F3H3NSc in Aem2, orthorhombic by ML-r2SCAN+rVV10 shifted to the HSE06 gap → estimated onset above band gap 0.17 eV
BaBiCo2F18Rb7 in Cm, monoclinic by ML-r2SCAN+U shifted to the HSE06 gap → efficiency of an ideal solar cell 0.5 μm thick by direct absorption 0 %